Rough figures, taken from calculations and perturbed at random

approximate HSE06 run on wurtzite ZnO [P63mc], Ag on Zn's site next to Na on Zn's site (remark: a level of Na_Zn may be missing) finished: complex binding energy with E_F at the conduction band's bottom = -0.31 eV
approximate HSE06 run on diamond-cubic Ge, As atom occupying a Ge site next to Sb on the Ge site finished: stabilization energy of the pair in As_Ge(+1) + Sb_Ge(+1) + 2 e⁻ → As_Ge–Sb_Ge(0) = 0.33 eV